Ta2Nb4Zn2Ga4Mo3O24 [R-3] / ML-r2SCAN+U / conduction-band density-of-states effective mass 7.0 m_0